Machine-learning estimates, not calculations

monoclinic HfO2, Fe on Hf's site next to interstitial O; ML-HSE06 (remark: shallow levels aren't counted); 0/-1 ionization level above the VBM: 1.45 eV
HfZrO4 [Pc], 1NN complex of one P atom in place of a host Hf atom with Cd occupying one Zr site, an ordered alloy; surrogate HSE06; neutral binding energy: 4.24 eV
beta-Ga2O3, Zr_Ga-F_i complex; ML-HSE06; binding energy (positive if they attract) (Fermi level at the host's own trapped hole's level): 0.12 eV
wurtzite GaN, As substituting for Ga next to an extra Mn atom between lattice sites; estimated HSE06 (remark: shallow levels aren't counted); +2/+1 level, VBM-referenced: 1.87 eV
Al2O3, Sn_i, q = +2, θ-phase; estimated r2SCAN; migration barrier: 1.23 eV
4H-SiC, Na_i defect and the Ag_Si substitutional defect on neighbouring sites; estimated HSE06; charge-conserving binding energy for Ag_Si(0) + Na_i(+1) → Ag_Si–Na_i(+1): 0.47 eV
α-quartz SiO2, one C atom in place of a host Si atom and the Nb_Si substitutional defect side by side; estimated HSE06 (remark: shallow levels aren't counted); (0/-1) level measured from the valence band maximum: 5.6 eV
monoclinic ZrO2, Al replacing a Zr atom paired with substitutional S on the O sublattice; ML-estimated HSE06; stabilization energy of the pair in Al_Zr(-1) + S_O(+6) → Al_Zr–S_O(+5): 3.43 eV